| Crystal | Theory | Remark | Electron tunneling barrier [eV] |
|---|---|---|---|
| Ti0.9V0.1O2.05 deposited on 4H-SiC | ML-r2SCAN with hybrid band edges | a learned potential made the glass; this method failed a lab check | -0.42 |